{"formula": "P-6m2 NbN(10-10) on F-43m AlAs(111)A", "xc": "ML-r2SCAN+rVV10", "remark": "this method failed a lab check", "work of separation [J/m2]": 1.26}
{"formula": "C24H24I2Nb6", "sg": "P-1, triclinic", "xc": "ML-r2SCAN+rVV10", "average electron effective mass [m_0]": 6.6}
{"formula": "Cu", "sg": "Fm-3m", "case": "dilute Si solute", "xc": "ML-DFT (r2SCAN)", "heat of solution ΔH_sol from the pure element [eV]": -0.22}
{"formula": "ZrRu(100) [Pm-3m] contact on Ca2PI(10-14) [R-3m], fit 4", "xc": "ML-r2SCAN+rVV10 with HSE06 band edges", "remark": "this method failed a lab check", "Ec − EF at the interface [eV]": 0.59}
{"formula": "Pr2CoO4(110) surface", "sg": "Fd-3m, cubic", "case": "from the bulk band edges", "xc": "ML-hybrid DFT (HSE06)", "remark": "4f levels left out", "VBM depth below vacuum [eV]": 4.77}
{"formula": "MnCr9Ga2", "sg": "P4/mmm", "xc": "ML-DFT (r2SCAN)", "E_f [eV atom⁻¹]": 0.01}
{"formula": "YF3(010) [Pnma]/CsF(100) [Fm-3m] junction", "xc": "ML-r2SCAN+rVV10 with HSE06 band edges", "Ev(YF3) - Ev(CsF) [eV]": -1.90}
{"formula": "amorphous Mn57B29P14", "xc": "ML-DFT (r2SCAN)", "remark": "a learned potential made the glass", "mass density ρm [g/cm³]": 5.86}
{"formula": "amorphous SiO2/HfO2 with an oxide layer of 75% Ti and 25% Pb", "xc": "ML-DFT (r2SCAN)", "remark": "a learned potential made the glass; this method failed a lab check; the HfO2 is largely crystalline", "Vth shift [V]": -0.296}
{"formula": "Zn3Re2W", "sg": "Imm2, orthorhombic", "xc": "ML-DFT (r2SCAN)", "predicted energy band gap [eV]": 0.00}
{"formula": "As2S2O7", "sg": "P-1, triclinic", "xc": "ML-r2SCAN+U and HSE06", "εs": 6.9}
{"formula": "AgCaAsO4", "sg": "I-4", "case": "Ag on Ca's site", "xc": "ML-DD-RSH-CAM", "remark": "further charges may be stable", "ε(-/0) − Ev [eV]": 2.80}
{"formula": "Ca3Pt on amorphous HfO2 with 7 O/nm² between them", "xc": "ML-DFT (r2SCAN)", "remark": "a learned potential made the glass; this method failed a lab check", "eWF [eV]": 3.49}
{"formula": "Sc5Al4Co12SnPt3", "sg": "R3m", "xc": "ML-DFT (r2SCAN)", "E_f [eV atom⁻¹]": -0.54}
{"formula": "SrLiGe2", "sg": "Pnma, orthorhombic", "xc": "ML-DFT (r2SCAN)", "bulk modulus B [GPa]": 41.9}
{"formula": "YAg(110) [Pm-3m] on a Ru(10-11) [P6_3/mmc] substrate, fit 3", "xc": "ML-r2SCAN+rVV10", "remark": "this method failed a lab check", "work of separation [J/m2]": 3.72}